Estimates, from a fitted model

For each compound: ML-estimated highest phonon frequency [cm-1]; ML-estimated bulk modulus [GPa]
AsH5, 2491, 5.0
BeIn2O4 (beryllium indium oxide) (space group Pnma), 817, 181
Fe2Mg(BrO)2, 636, 45.4
MgTiNb, 304, 89
SrLa1.98Y0.02S2F4, 381, 88
P0.03As0.97I3, 239, 9.0
Sr2ZnAs2 (strontium zinc arsenide), 211, 48.4
EuSi, 297, 54
intermetallic CeAgBi2, 133, 62
K3NaAs2O7, 909, 36.1
Yb3Fe28, 338, 125
TeSe2, 212, 19.2
BaI1.95Br0.05O6, 799, 31.1
intermetallic HfTi4AgIr, 314, 150
ordered CuTe0.5S1.5, 366, 51
aluminum monoselenide (AlSe) (space group Fm-3m), 247, 60
LiPO2, 1056, 36.3
Tb2W4O15 (terbium tungsten oxide), 993, 70
Pt(NO3)2, 1557, 25.3
Cu3S3ClO, 756, 48.8
NdFe2.99Ge0.01B4O12, 1305, 171
Ag2IrO3, 610, 133
NiAuC2, 1358, 148
BeO6PtTe, 845, 176